1. V2Ga5 on top of N-terminated diamond (100): ML-r2SCAN interface energy E_int 3.0 J/m^2
2. TiB on top of AlGaAs2 (001): ML-r2SCAN interface energy E_int 1.2 J/m^2
3. YGe on top of diamond (110): ML-r2SCAN interface energy E_int 3.7 J/m^2
4. NiSi on top of 4H-SiC (0001): ML-r2SCAN interface energy E_int 1.9 J/m^2
5. WNi4 on top of CdS (000-1): ML-r2SCAN interface energy E_int 0.9 J/m^2
6. Mg2Au on top of GaAs (100): ML-r2SCAN interface energy E_int 0.5 J/m^2
7. W2B on top of InGaP2 (110): ML-r2SCAN interface energy E_int 1.7 J/m^2
8. NiAl on Si(111): ML-r2SCAN interface energy E_int 0.8 J/m^2
9. ReB2 on top of AlGaN2 (0001): ML-r2SCAN interface energy E_int 2.6 J/m^2
10. HfGe2 on GaSb(001): ML-r2SCAN interface energy E_int 0.6 J/m^2
11. Lu on diamond(001): ML-r2SCAN interface energy E_int 1.8 J/m^2
12. HfRu on top of BeTe (110): ML-r2SCAN interface energy E_int 1.1 J/m^2
13. ZrB12 on Si(001): ML-r2SCAN interface energy E_int 1.4 J/m^2
14. Pd2Si on top of SiGe (100): ML-r2SCAN interface energy E_int 1.0 J/m^2
15. ScIn3 on top of AlGaN2 (10-10): ML-r2SCAN interface energy E_int 0.4 J/m^2
16. RuGa on InGaP2(001): ML-r2SCAN interface energy E_int 0.5 J/m^2
17. CaMg2 on top of Si (111): ML-r2SCAN interface energy E_int 0.1 J/m^2
18. ZrN on top of ZnS (110): ML-r2SCAN interface energy E_int 1.0 J/m^2
19. BeCu on InAs(110): ML-r2SCAN interface energy E_int 1.2 J/m^2
20. Y3Ge5 on top of 4H-SiC (0001): ML-r2SCAN interface energy E_int 1.6 J/m^2
21. Ti3Ga on CdS(10-10): ML-r2SCAN interface energy E_int -0.7 J/m^2
22. MgEr on top of AlN (000-1): ML-r2SCAN interface energy E_int 1.0 J/m^2
23. TaIr on top of ZnTe (110): ML-r2SCAN interface energy E_int 1.4 J/m^2
24. YGa2 on top of SiGe (100): ML-r2SCAN interface energy E_int 0.5 J/m^2
25. Cr3Si on top of diamond (100): ML-r2SCAN interface energy E_int 4.6 J/m^2
26. Ca on top of ZnS (110): ML-r2SCAN interface energy E_int -4.9 J/m^2
27. TiS on H-terminated diamond(110): ML-r2SCAN interface energy E_int 0.2 J/m^2
28. Re on Si(001), with segregated Ti: ML-r2SCAN interface energy E_int 0.7 J/m^2
29. GdSi2 on top of 6H-SiC (0001): ML-r2SCAN interface energy E_int 1.5 J/m^2
30. ZrN on top of InGaP2 (001): ML-r2SCAN interface energy E_int 1.3 J/m^2
31. NbRh on top of InAlAs2 (001): ML-r2SCAN interface energy E_int 0.6 J/m^2
32. PdZn on top of H-terminated diamond (111): ML-r2SCAN interface energy E_int 0.2 J/m^2